Estimates from a network trained on simulations for known or invented materials:

## DyRhGe (dysprosium rhodium germanide) (Pnma, no. 62), (101) surface
ML-RPBE results
DFT-RPBE adsorption energy E_ads of H: -0.63 eV

## K5CoTeO2 (P4/mmm, no. 123)
ML-r²SCAN+rVV10 results
effective hole mass: 28.3 m_0

## Tm (I4/mmm), dilute Ir solute
ML-DFT (r2SCAN) results
enthalpy of solution from the pure element: -1.23 eV

## InAs0.6875P0.3125/In0.5625Al0.4375As0.625P0.375 on InP(001)
ML-HSE06 with spin–orbit coupling results
remark: this method failed a lab check
CBM of In0.5625Al0.4375As0.625P0.375 relative to InAs0.6875P0.3125: 0.62 eV